Surrogate-model predictions

CuInSe2(103) with an YPd3(111) overlayer
functional: ML-r2SCAN+rVV10
remark: this method failed a lab check: work of separation
W_sep: 2 J/m^2

Nb3Au(100) with a Zr2Ni(101) overlayer
functional: ML-r2SCAN+rVV10
W_sep: 4 J/m^2